Ba3Al4In2SbN7 (P63/mmc), at 300 kelvin; ML-r2SCAN+rVV10; lattice thermal diffusivity 3.03 mm²/s
Sr3Ni4Ge4 (I-43m); ML-DFT-r2SCAN; Im ε_inter at ħω = 0.5 eV 42.1
PdSn7Al4 (P-3m1); ML-DFT-r2SCAN; hyperbolic spectral bandwidth Δ(ħω) 0.000 eV
SnCo4Pd (F-43m); ML-DFT-r2SCAN; Im ε_inter at ħω = 5 eV 6.91
Hf7Pt8Sn4Sb4 (I-4m2); ML-DFT-HSE06; estimated direct gap E_g^dir 1.43 eV
Ba8Ga6O17 (C2/m); ML-DFT-r2SCAN; Young's modulus E 90 GPa
Se4SnTe3 (I4/mmm); ML-r2SCAN+rVV10; volume-normalized absorption cross section of a small nanosphere in water (400–700 nm) 10.2 μm²/μm³
Ca3Hf2Zr2WO14 (R-3m); ML-r2SCAN shifted to the HSE06 gap; static electronic birefringence 0.0205
K9AlInB3As8 (C2/c), at 300 kelvin; ML-r2SCAN+rVV10; anharmonic linewidth/frequency (heat-capacity-weighted, %) 4.31
Cs2WS4 (Pnma); ML-r2SCAN+rVV10; m_h* (∥ c) 4.6 m0
MgLaAsS (R3m); ML-r2SCAN+rVV10 and r2SCAN; I_IR of the strongest band 962 km/mol
K2PbGe2F8 (R-3m); ML-r2SCAN shifted to the HSE06 gap; Abbe coefficient 28.8
La3MgIn12 (P4/mmm); ML-DFT-r2SCAN; product of electrical resistivity ρ and carrier mean free path λ 16.5 ×10⁻¹⁶ Ω m²
RbH (Fm-3m); ML-DFT-r2SCAN; highest infrared-active longitudinal optical mode frequency 737 cm-1
Mg2Pt6Bi (P4/mmm); ML-DFT-r2SCAN; minimum Drude plasma frequency over polarization directions 3.56 eV
Ni2ZnGa2 (P-3m1); ML-DFT-r2SCAN; elastic constant C44 65.1 GPa
ZnSnTeO6 (Cmce); ML-DFT-r2SCAN; spacing of the two lowest CBs 2.88 eV
LaPdCuGe2 (P4/nmm); ML-DFT-r2SCAN; volume-normalized absorption cross section of a small nanosphere in water (700–1350 nm) 7.55 μm²/μm³
CaGeN (R-3m); ML-DFT-r2SCAN; ZPE 52.2 meV/atom
Cu2Al2Te3Se (C2), Au substituting for Cu (AuCu), optimal growth conditions for forming the defect; ML-r2SCAN+rVV10 with HSE06 band edges (remark: further charges may be stable); E_form at the VBM (q = 0) 0.43 eV
Li4V3Ge2Se5S6 (Pmm2); ML-DFT-r2SCAN; optical reflectivity R at 650 nm 26.4 %
Sc3Ga5O12 (P21/m); ML-r2SCAN shifted to the HSE06 gap; direct absorption onset at α = 1 μm⁻¹ 5.44 eV
Ba2LaTaO6 (111) (Fm-3m); ML-DFT-r2SCAN; mean tensile surface stress (τ_11 + τ_22)/2 1.21 N/m
HfInS4 (C2/m); ML-r2SCAN+rVV10; elastic constant C66 14.7 GPa